According to ML-DFT (r2SCAN), BiAlO3(010) [Pnma, no. 62] has a surface energy of 0.88 J/m2. According to ML-HSE06 with spin–orbit coupling, the interface of SiSn (Sn content 6.25%) with AlGaP (Al content 62.5%) grown on InP(001) (remark: this method failed a lab check) has a hole barrier from the first layer into the second of 0.48 eV. At the ML-DFT (r2SCAN) level, MgHf2 [I4/mmm, no. 139] shows an estimated band gap of 0.00 eV. At the ML-r²SCAN+rVV10 with HSE06 band edges level, the Ir(111)/monolayer PbI2 junction (remark: this method failed a lab check) shows an electron barrier of 0.38 eV. At the ML-DFT (r2SCAN) level, Zr9In5Sn2Te8S9 [Pmmn, no. 59] shows a bulk modulus of 46.0 GPa. According to ML-DFT (r2SCAN), TlV4Te6S2(01-12) [P3121, no. 152] has a surface energy of 0.21 J/m2. At the ML-r²SCAN+rVV10 with HSE06 band edges level, R-3 BaSnF6(11-20) on F-43m AlP(100) shows a valence offset (film less substrate) of -5.95 eV. At the ML-DFT (r2SCAN) level, Mn2Pd5Au [Pbam, no. 55] shows a shear modulus of 58 GPa. According to ML-r²SCAN+rVV10, Fd-3m CoAl2O4(110) on P4mm BaTiO3(110) (remark: this method failed a lab check) has a work of separation of 2.76 J/m². According to ML-r²SCAN+rVV10, Cr(110) on a Si(110) substrate, coincidence cell 4 (remark: this method failed a lab check) has a work of separation of 4.01 J/m². At the ML-r²SCAN+U level, ScGa2(AsO4)3 [C2] shows a shear modulus of 31.3 GPa. At the ML-r²SCAN+rVV10 with HSE06 band edges level, a ZrSi2(010)/NbO2(101) stack (remark: this method failed a lab check) shows an electron barrier of 0.42 eV.